{"compound": "ZnIn2O4", "space_group": "Fd-3m", "system": "Cl on O's site", "method": "ML-HSE06", "remark": "further charges may be stable", "E(1+/0) - E_VBM [eV]": 2.92}
{"compound": "Ca1 Mo1 O6 Sr2", "space_group": "I4/m, #87", "system": "Li-on-Sr substitution (LiSr)", "method": "ML-r2SCAN with HSE06 band edges", "remark": "further charges may be stable", "E(1+/0) - E_VBM [eV]": 1.14}
{"compound": "Ag2 Sn1 Te3", "space_group": "Cc, #9", "system": "Sn monovacancy (VSn)", "method": "ML-r2SCAN with HSE06 band edges", "remark": "further charges may be stable", "E(1+/0) - E_VBM [eV]": 0.06}
{"compound": "Al1 In1 O3", "space_group": "P63/mmc, #194", "system": "Rh-on-Al substitution (RhAl)", "method": "ML-DD-RSH-CAM", "remark": "further charges may be stable", "E(1+/0) - E_VBM [eV]": 1.98}